Properties predicted by machine learning

With ML-r2SCAN, we obtain for a (10-12)-oriented LaCoAl surface (space group P6$_{3}$/mmc, no. 194) a surface energy of 0.95 J/m2. With ML-r2SCAN+rVV10, we obtain for ZnLa5P6 (space group C2/m) a plasma frequency of 2.19 eV. Calculations on C2/m As2Te3(001) on Pm-3m BaZrO3(110) with ML-r2SCAN+rVV10 with HSE06 band edges yield a valence offset (film less substrate) of 2.56 eV. With an ML model of an optimally tuned hybrid with spin-orbit coupling, we obtain for ZnSiSe$_{3}$ (space group P4mm, no. 99) an estimated band gap of 2.21 eV. Calculations on Rb2WO2F4 (space group C2/m) with ML-r2SCAN+U yield a hole mass of 13.6 m_e. With ML-HSE06+SOC, we obtain for the interface of In$_{0.0625}$Ga$_{0.9375}$As$_{0.75}$P$_{0.25}$ with In$_{0.375}$Al$_{0.625}$As$_{0.75}$P$_{0.25}$, strained to InP (001) (remark: this method failed a lab check) an electron barrier from the first layer into the second of 0.50 eV. Calculations on a Sb(0001) coating on KBr(001) (rock salt type) with ML-r2SCAN+rVV10 (remark: this method failed a lab check) yield a work of separation of 0.20 J/m². Calculations on KTaO3/SrHfO3 on SrTiO3(001) with an ML model of a dielectric-dependent hybrid+SOC (remark: this method failed a lab check) yield a hole barrier from the first layer into the second of 0.08 eV.